Estimates, from a fitted model

Columns: ML-estimated stiffness coefficient C11 [gigapascals]; ML-estimated Vickers hardness H_V [GPa]; ML-estimated mean atomic volume [Å³]; ML-estimated thermal conductivity [W/(cm K)]; ML-estimated bulk modulus B [gigapascals]
Pt3Pd, 321, 0.74, 14.92, 0.60, 262
TbNi2P2C, 273, 8, 13.23, 0.135, 157
VNbFe, 314, 9, 14.20, 0.175, 208
V0.08Yb0.92HCl, 100, 2.4, 16.86, 0.0226, 44.3
Rb0.5Cs0.5MnF3, 104, 1.6, 16.27, 0.0173, 59
NbHoS4, 122, 2.9, 21.3, 0.0170, 78
V0.8Mn0.2, 236, 4.7, 13.27, 0.319, 167
La3Sb3O7F4, 151, 3.5, 15.86, 0.0179, 72